Neural-network predictions for known or invented materials (not simulated directly)

- monoclinic AgNO2 (P21/c): ML-DFT (r2SCAN) (remark: without LO-TO splitting) ω_max(Γ) 1407 cm^-1
- Ba2HfS4(110) on InSe(0001) [P63/mmc]: ML-r2SCAN+rVV10 with HSE06 band edges valence band offset ΔEv (positive if lower in InSe) -0.50 eV
- tetragonal MgCd3O4 (I-42m): ML-hybrid DFT (HSE06) optical permittivity ε_opt 4.02
- amorphous As56Al23Ta21 oxide: ML-DFT (r2SCAN) (remark: a learned potential made the glass) estimated energy gap including band tails 3.57 eV